Machine-learning estimates, not calculations

tetragonal CuAu(001)/tetragonal Zr2Si(001) was studied in estimated r²SCAN+rVV10, where its W_sep equals 3.88 J/m^2. Im-3m Fe(110) on P-3m1 NiTe2(0001) was studied in estimated r²SCAN+rVV10, where its W_sep equals 2.19 J/m^2. tetragonal CuAl2(211)/rhombohedral RbLaS2(10-14) was studied in estimated r²SCAN+rVV10 (remark: this method failed a lab check: work of separation), where its W_sep equals 0.83 J/m^2. the NiSi(111) (MnP type)/Pt(111) interface was studied in estimated r²SCAN+rVV10 (remark: this method has passed no lab check, and failed one on pairs that react), where its W_sep equals 4.1 J/m^2. Within estimated r²SCAN+rVV10, tetragonal LaCuOSe(101)/orthorhombic Sr2Ge(010) is found to have a W_sep of 1.31 J/m^2. Within estimated r²SCAN+rVV10, trigonal AgScSe2(0001)/wurtzite-kesterite Ag2ZnSiS4(010) is found to have a W_sep of 0.87 J/m^2. orthorhombic NbB(001)/tetragonal WSi2(001) was studied in estimated r²SCAN+rVV10, where its W_sep equals 4.29 J/m^2. Be(0001) on BeAl2O4(100) (olivine structure) was studied in estimated r²SCAN+rVV10 (remark: this method failed a lab check: a work of adhesion's change between two substrates), where its W_sep equals 1.76 J/m^2. Within estimated r²SCAN+rVV10, bct In(001)/hexagonal Sc5Si3(0001) is found to have a W_sep of 2.16 J/m^2. the C-terminated Ti3AlC(111) (antiperovskite type)/Au(001) interface was studied in estimated r²SCAN+rVV10 (remark: this method has passed no lab check, and failed one on pairs that react), where its W_sep equals 3.01 J/m^2. tetragonal Pt3Ge(112)/cubic InSb(110) was studied in estimated r²SCAN+rVV10 (remark: this method failed a lab check: work of separation), where its W_sep equals 1.83 J/m^2. tetragonal ZnSiAs2(100)/cubic Si(110) was studied in estimated r²SCAN+rVV10, where its W_sep equals 1.56 J/m^2.